Machine-learning estimates, not calculations

With ML-estimated r2SCAN+rVV10, we obtain for Pt(111) (Fm-3m)/Cu2WS4(001) (I-42m) (remark: this method failed a lab check: work of separation) a work of separation of 1.3 J/m².
Calculations on Ti3AlC2(0001) (P63/mmc)/Sr2NBr(10-14) (R-3m) with ML-estimated r2SCAN+rVV10 (remark: this method failed a lab check: work of separation) yield a work of separation of 0.9 J/m².
With ML-estimated r2SCAN+rVV10, we obtain for Im-3m Nb(100) on Pm-3m MgPd(111) a work of separation of 3.5 J/m².
Calculations on AlTi4N3(0001) (P63/mmc)/BN(111)A (F-43m) with ML-estimated r2SCAN+rVV10 (remark: this method failed a lab check: work of separation) yield a work of separation of 4.7 J/m².
Calculations on Cr3C(010) (Pnma)/Co2AlSi2(0001) (P-3m1) with ML-estimated r2SCAN+rVV10 yield a work of separation of 5.5 J/m².
With ML-estimated r2SCAN+rVV10, we obtain for Fm-3m GeTe(100) on Pm-3m Ca3SnO(100) a work of separation of 1 J/m².
Calculations on P42/mnm RuO2(110) on F-43m ThNiSn(110) with ML-estimated r2SCAN+rVV10 (remark: this method failed a lab check: work of separation) yield a work of separation of 3.5 J/m².
With ML-estimated r2SCAN+rVV10, we obtain for Li2S(111) (Fm-3m)/SnO2(101) (P42/mnm) a work of separation of 0.9 J/m².